Machine-learning estimates, not calculations

1. C2/m Ni3Sn4(001) on I4/mcm Ta2Si(101): surrogate r2SCAN+rVV10 ideal work of separation 2.82 J/m2
2. Ni3Si(111)/Si(111) stack: surrogate r2SCAN+rVV10 (remark: this method failed a lab check: work of separation) ideal work of separation 3.33 J/m2
3. ZrSi(001)/BiI3(0001) stack: surrogate r2SCAN+rVV10 (remark: this method failed a lab check: work of separation) ideal work of separation 0.81 J/m2
4. Pm-3m TbMg(110) on F-43m GaSb(110): surrogate r2SCAN+rVV10 (remark: this method failed a lab check: work of separation) ideal work of separation 1.73 J/m2
5. NbP(001)/trigonal SiO2(10-11) stack: surrogate r2SCAN+rVV10 (remark: this method failed a lab check: work of separation) ideal work of separation 3.2 J/m2
6. Cmcm SrSn(010) on Pm-3m HfRu(111): surrogate r2SCAN+rVV10 ideal work of separation 2 J/m2
7. Pd(100)/ZnIn2Te4(100) stack: surrogate r2SCAN+rVV10 (remark: this method failed a lab check: work of separation) ideal work of separation 1.95 J/m2
8. Bi(01-15)/W5Si3(110) stack: surrogate r2SCAN+rVV10 ideal work of separation 2.15 J/m2
9. Pd4Se(100)/ScPt3(110) stack: surrogate r2SCAN+rVV10 ideal work of separation 3.58 J/m2
10. BaSe(100)/WO3(001) stack: surrogate r2SCAN+rVV10 ideal work of separation 0.37 J/m2
11. interface between Rh(111) and ScPO4(100) (zircon structure): surrogate r2SCAN+rVV10 (remark: this method failed a lab check: a work of adhesion's change between two substrates) ideal work of separation 0.8 J/m2
12. Pd3Sn(111)/Ti3AlC(111) stack: surrogate r2SCAN+rVV10 ideal work of separation 4.21 J/m2
13. Fm-3m NiSi2(111) on Pnma SrCaGe(100): surrogate r2SCAN+rVV10 (remark: this method failed a lab check: work of separation) ideal work of separation 1.21 J/m2
14. Mo3Si(110)/TiAlN2(110) [rock salt (100)] stack: surrogate r2SCAN+rVV10 ideal work of separation 2.68 J/m2
15. XeF4(10-2)/LaFeO3(100) stack: surrogate r2SCAN+rVV10 ideal work of separation 2.2 J/m2
16. LaZn5(0001)/CaMg2Sb2(0001) stack: surrogate r2SCAN+rVV10 (remark: this method failed a lab check: work of separation) ideal work of separation 1.33 J/m2
17. TaNi2(001)/Ni3N(0001) stack: surrogate r2SCAN+rVV10 ideal work of separation 4.6 J/m2
18. interface between Re(0001) and Mg-terminated MgB2(0001) (aluminium diboride structure): surrogate r2SCAN+rVV10 (remark: this method has passed no lab check, and failed one on pairs that react) ideal work of separation 3.24 J/m2
19. Pd3Sn(111)/CaS(100) stack: surrogate r2SCAN+rVV10 (remark: this method failed a lab check: work of separation) ideal work of separation 0.91 J/m2
20. LaPd3(100)/Ir(100) stack: surrogate r2SCAN+rVV10 ideal work of separation 4.46 J/m2
21. PdSi(101)/Co2MnAl(111) stack: surrogate r2SCAN+rVV10 ideal work of separation 3.82 J/m2
22. P-6m2 MoC(10-10) on F-43m ScAuSn(100): surrogate r2SCAN+rVV10 (remark: this method failed a lab check: work of separation) ideal work of separation 2.48 J/m2
23. ZrPtGe(001)/NaH(100) stack: surrogate r2SCAN+rVV10 (remark: this method failed a lab check: work of separation) ideal work of separation 1.32 J/m2
24. interface between Ta(110) and GeO2(100) (rutile structure): surrogate r2SCAN+rVV10 (remark: this method failed a lab check: a work of adhesion's change between two substrates) ideal work of separation 4.26 J/m2